Surrogate-model predictions

ML-predicted HSE06 gives the first-neighbour pair formed by one Ca atom in place of a host In atom and a single Si atom replacing In in bixbyite In2O3 (Ia-3) a Fermi-level-dependent binding energy at mid-gap of 0.67 eV.